Surrogate-model predictions for materials that may not exist

hexagonal Mg(0001)/tetragonal Pb2ZrTiO6(110) [perovskite (100)] interface by ML-r²SCAN+rVV10 with HSE06 band edges (remark: this method failed a lab check) => hole injection barrier 3.14 eV
Mg-Pt-Cu compound MgPtCu2 (#119) by ML-r²SCAN => largest spin magnetic moment in an atom-centered sphere 0.29 μ_B